orthorhombic Fe₂GaSi₃ (space group Cmmm) was studied in ML-DFT (r2SCAN), where its size of the spin polarisation at Fermi level equals 0.9 %.
Within ML-r2SCAN+SOC, tetragonal Mg₃CaCl₈ (space group I4/mmm) is found to have a conduction spin splitting coefficient α of 0.0000 eV Å.